Rough figures, taken from calculations and perturbed at random

crystal	space group	case	functional	remark	result
ZrO2	P21/c	interstitial Na (Na_i) diffusion, monoclinic, q = +1	approximate r2SCAN	-	migration barrier (within the (-1 0 2) plane) 2.89 eV
α-quartz SiO2	P3221	Si-site As adjacent to O-site C	approximate HSE06	As_Si–C_O(+4) may not be converged; As_Si–C_O can rearrange into a lower defect; the host may rearrange around As_Si–C_O(+4)	binding energy (positive if they attract) (Fermi level at the valence band's top) 0.11 eV
baddeleyite-type HfO2	-	Hf-site Al adjacent to O-site N	approximate HSE06	-	binding energy (positive if they attract) (between neutral defects) 2.21 eV
AlLaO3	R-3c	vacancy-assisted diffusion of substitutional S on O sites, rhombohedral, q = +2	approximate HSE06	-	migration barrier (in all three dimensions) 1.15 eV
ZnGaInO4	P2/m	Zn-site Al adjacent to H in an interstitial position, an ordered alloy	approximate HSE06	-	binding energy (positive if they attract) (Fermi level at the valence band's top) -0.66 eV
3C-SiC	F-43m	Si-site B adjacent to a missing C atom	approximate HSE06	-	binding energy (positive if they attract) (Fermi level at the conduction band's bottom) 1.72 eV
Ta	Im-3m	vacancy-assisted diffusion of substitutional Ti on Ta sites, bcc	approximate r2SCAN	-	migration barrier (in all three dimensions) 0.99 eV
α-Al2O3	R-3c	C on Al's site next to interstitial O	approximate HSE06	-	transition level below conduction band (-1/-3) 2.22 eV